compound; space group; case; functional; remark; result
SnSe2 monolayer contacted by Cu(110); -; -; ML-r2SCAN+rVV10; -; unrelaxed work of separation W_sep 3.7 J m-2
lanthanum copper telluride (LaCuTe2); P21/c; Cu interstitial; ML-DFT-HSE06; further charges may be stable; trap level Et − Ev (0/-1) 1.2 eV
manganese thorium sulfide (MnThS3); Cmcm; calculated at 300 K; ML-r2SCAN+rVV10; -; lattice thermal conductivity κl in the absence of isotopic disorder 1.8 W m-1 K-1
Co5Pd4 intermetallic; I4/mmm; (411) face; ML-DFT-r2SCAN; -; work function 4.6 eV
amorphous Al51Cu49 oxynitride with 32% N; -; -; ML-r2SCAN with HSE06's shift; "a learned potential made the glass; this method failed a lab check"; estimated optical band gap (Tauc) 3.4 eV
crystalline Ti3TaC4 electrode on a-Al2O3, interfacial oxygen 2 nm⁻²; -; -; ML-DFT-r2SCAN; "a learned potential made the glass; this method failed a lab check"; effective work function 5.3 eV
La4NiCu3 intermetallic; Pmm2; -; ML-DFT-r2SCAN; -; elastic shear modulus 11 GPa
a-CaHfOxNy (Ca:Hf = 60:40, O:N = 80:20); -; -; ML-r2SCAN with HSE06's shift; "a learned potential made the glass; this method failed a lab check"; estimated optical band gap (Tauc) 3.8 eV